the In₀.₃₇₅Ga₀.₆₂₅As₀.₀₆₂₅Sb₀.₉₃₇₅–In₀.₃₇₅Al₀.₆₂₅As₀.₅₆₂₅Sb₀.₄₃₇₅ heterointerface (substrate: InP(001)) was studied in ML-HSE06 + spin-orbit coupling (remark: this method failed a lab check), where its band offset CBM(In₀.₃₇₅Al₀.₆₂₅As₀.₅₆₂₅Sb₀.₄₃₇₅) − CBM(In₀.₃₇₅Ga₀.₆₂₅As₀.₀₆₂₅Sb₀.₉₃₇₅) equals 0.24 eV.